Please note that all values here are machine-learned estimates of the indicated method's results, not actual calculations or measurements. Some random noise has been added.

Using ML-HSE, we find that the binding energy (positive if they attract) (between neutral defects) for Fᵢ–Ga_Ge in α-germanium is about 0.97 eV.
Evaluating the E_bind (neutral pair from neutral constituents, positive if bound) for a Mg substitutional complexed with the Ti interstitial in Si with ML-HSE gives 2.41 eV.
In ML-HSE, the total binding energy (energy released on assembling the neutral cluster from isolated neutral defects) associated with a vacancy decorated with one Bi and two B on adjacent substitutional sites in diamond cubic Si (Fd-3m) is 3.64 eV.
Within ML-HSE, the binding energy (positive if they attract) (between neutral defects) for an interstitial Sc atom next to an interstitial Hf atom in diamond cubic silicon (Fd3̄m) comes to about 1.6 eV.
The ML-HSE data give the interstitial detachment energy (cost of moving the added interstitial far from the cluster, all species neutral) for interstitial Mn trapped by the Sb2V complex in diamond cubic Si (Fd-3m) as 2.49 eV.
Entry for an interstitial Zn atom bound to a cluster of four S substituted next to a vacancy in elemental silicon (Si) (remark: all defects neutral): ML-HSE binding energy of the added interstitial = about 1.25 eV.
Result for a vacancy decorated with one C and three In on adjacent substitutional sites in Si (remark: all defects neutral), ML-HSE level, cumulative binding energy: about 4.9 eV.
If you need the binding energy E$_{b}$ for neutral defects (isolated defects minus complex) for F on Ge's site next to interstitial W in zinc-blende SiGe (F-43m, an ordered alloy), ML-HSE gives about 2.5 eV.
Note that the ML-HSE total neutral-cluster binding energy for a cluster of two N and two In substituted next to a vacancy in diamond-cubic germanium is 5.1 eV.
